Estimates from a network trained on simulations for possibly hypothetical materials (not calculations)

CaMg2Sb2 (0001)/rhombohedral MoS2 (0001) interface
functional: ML-r2SCAN+rVV10
shortest interfacial contact distance: 2.72 Å

Cr2Au9Ba (space group P4/mmm)
functional: ML-r2SCAN
log-log slope of magnetic moment versus volume: 0.23

Cd2ZnSe3 (space group Imm2), Sm_Cd
functional: ML-r2SCAN+rVV10 with HSE06 band edges
remark: further charges may be stable; 4f levels left out
donor level (1+/0) below E_c: 0.00 eV

Ruddlesden-Popper Sr4Ru3O10 (space group I4/mmm)
functional: ML-r2SCAN
width of the magnon spectrum: 574 meV

Pr14Zn18Cr3Hg6Ru15 (space group Immm)
functional: ML-r2SCAN
remark: 4f moments left out
charge-current spin polarization P_j: 2 %

PdNbSe5 (space group Cmcm)
functional: ML-r2SCAN+rVV10
633 nm reflectance: 48.8 %

GdNb8Al6Fe7 (space group Pmc2_1)
functional: ML-r2SCAN
transverse speed of sound: 3.33 km s⁻¹

TiCu3P2 (space group P-3m1)
functional: ML-r2SCAN+rVV10
universal anisotropy index A^U: 1.38

RbAlH4 (space group Pnma)
functional: ML-r2SCAN
r2SCAN gap without SOC: 5.72 eV

Co7(SeO3)4Cl6 (space group C2/m)
functional: ML-r2SCAN+U shifted to the HSE06 gap
coefficient of direct absorption for 589 nm light: 0.0 per μm

CsTl(SeH)2 (space group I4/m)
functional: ML-r2SCAN+rVV10 shifted to the HSE06 gap
ordinary-ray index of refraction at a wavelength of 589 nm: 2.51

Fe(TeO4)F (space group P1)
functional: ML-r2SCAN+U shifted to the HSE06 gap
threshold energy for direct absorption of 10 per micrometer: 4.04 eV